Output of a DFT surrogate for known or invented materials (not simulated directly)

Ag2Pd2Ca3 (Cmmm, #65) | ML-r²SCAN | spectral width of the hyperbolic regime: 0.000 eV